Approximate values from a learned model for possibly hypothetical materials (not simulated directly)

With ML-r²SCAN, we obtain for Ca₂Ir₃Ga (P3̄1m) a Fermi-surface rms average of v_F of 3.2 ×10⁵ m/s.
Calculations on Ca5La4Ge10 (Cmmm) with ML-r²SCAN yield an atomic volume of 25 A^3/atom.